Surrogate-model predictions

When O on Si's site next to Sn on Ge's site in zinc-blende SiGe (F-43m) (an ordered alloy) is calculated with surrogate HSE06 (remark: shallow levels aren't counted), the trap level Et − Ev (−2/−1) is 1.07 eV.
When Ti on Ga's site next to interstitial vanadium (V, which isn't a vacancy) in beta-Ga2O3 (C2/m) is calculated with surrogate HSE06 (remark: shallow levels aren't counted), the trap level Et − Ev (+2/+3) is 2.57 eV.